ML-r²SCAN gives Pd6K2GeAs in C2/m an interband ε2 at 1.5 eV of 15.
ML-r²SCAN predicts that RhPtFe7In in Amm2 has an interband ε2 at 1.5 eV of 26.
ML-r²SCAN gives Cu3Pb in Pmmn an interband ε2 at 1.5 eV of 19.
ML-r²SCAN gives Ti4Zn6NiAg in P3m1 an interband ε2 at 1.5 eV of 28.